| formula | symmetry | case | theory | E_form [eV] |
|---|---|---|---|---|
| Cu₂CdSnS₄ (copper cadmium tin sulfide) | I4̄2m | neutral copper vacancy, Cu-rich | ML-r2SCAN | 0.63 |
| NbAsO4 | I41md | neutral Nb vacancy, Nb-rich | ML-r2SCAN+U | 11.64 |
| K₂Mn₂C₁₂O₁₂·2H₂O | P2₁/c | neutral hydrogen vacancy, H-rich | ML-r2SCAN+rVV10 | 1.37 |
| FeVO₄ (iron vanadate) | Pnma | neutral oxygen vacancy, O-rich | ML-r2SCAN+U | 3.62 |
| MnCo₃ | Pm3̄m | neutral manganese vacancy, Mn-rich | ML-r2SCAN | 2.21 |
| chalcopyrite silver indium telluride | - | neutral tellurium vacancy, Te-rich | ML-HSE06+D3 | 2.17 |
| Ga₃Al | Fm3̄m | neutral aluminum vacancy, Al-rich | ML-r2SCAN | -0.07 |
| Bi3GaO6 | Cmc21 | neutral Bi vacancy, Bi-rich | ML-r2SCAN | 5.02 |
| Sr₂NiCo | R3m | neutral strontium vacancy, Sr-rich | ML-r2SCAN | 1.80 |
| Mn₄InFe₄Sb₃Ru₄ | P4̄m2 | neutral iron vacancy, Fe-rich | ML-r2SCAN | -0.08 |
| Na₆Si₁₀O₂₃ | Amm2 | neutral oxygen vacancy, O-rich | ML-r2SCAN | 5.18 |
| RbKTe2 | P-3c1 | neutral K vacancy, K-rich | ML-r2SCAN+rVV10 | 3.15 |